Properties predicted by machine learning for possibly hypothetical materials (not calculations):

AlGaN2 (0001) covered by NiSi2 by ML-r2SCAN → interfacial energy 1.2 J m-2
AlGaN2 (000-1) covered by BaGe6 by ML-r2SCAN → interfacial energy 1.2 J m-2
Tl on GaN(000-1) by ML-r2SCAN → interfacial energy 1.6 J m-2
AlGaN2 (0001) covered by Ca5Au3 by ML-r2SCAN → interfacial energy 0.9 J m-2
InGaAs2 (110) covered by CuGa2 by ML-r2SCAN → interfacial energy 0.6 J m-2
MoN on 6H-SiC(0001) by ML-r2SCAN → interfacial energy -2.7 J m-2
InAs (001) covered by PtTe by ML-r2SCAN → interfacial energy 0.5 J m-2
β-Ga2O3 (010) covered by TaPt2 by ML-r2SCAN → interfacial energy 1.5 J m-2
Fe on diamond(001) by ML-r2SCAN → interfacial energy 5.1 J m-2
H-terminated diamond (001) covered by CaGe by ML-r2SCAN → interfacial energy 0.8 J m-2
In2AsP (110) covered by Re2P by ML-r2SCAN → interfacial energy 1.4 J m-2
BeCu on Ga2AsSb(110) by ML-r2SCAN → interfacial energy 1.2 J m-2
AlGaAs2 (110) covered by TiAl3 by ML-r2SCAN → interfacial energy 1.1 J m-2
VCoSi on AlGaN2(10-10) by ML-r2SCAN → interfacial energy 2.6 J m-2
In2AsP (110) covered by PdGa by ML-r2SCAN → interfacial energy 0.8 J m-2
GaSb (001) covered by Ti3AlC2 by ML-r2SCAN → interfacial energy -0.4 J m-2
diamond (111) covered by PdAs2 by ML-r2SCAN → interfacial energy 3.7 J m-2
β-Ga2O3 (001) covered by TaPt3 by ML-r2SCAN → interfacial energy 1.6 J m-2
GaP (001) covered by YSn3 by ML-r2SCAN → interfacial energy 0.2 J m-2
IrSi on 3C-SiC(001) by ML-r2SCAN → interfacial energy 1.5 J m-2
Ga2AsP (110) covered by Hf2Si by ML-r2SCAN → interfacial energy 0.7 J m-2
Ge (110) covered by ZrGa by ML-r2SCAN → interfacial energy 0.1 J m-2
Ti2Ga on GaN(000-1) by ML-r2SCAN → interfacial energy -0.8 J m-2
GaP (110) covered by V3Pd by ML-r2SCAN → interfacial energy 0.4 J m-2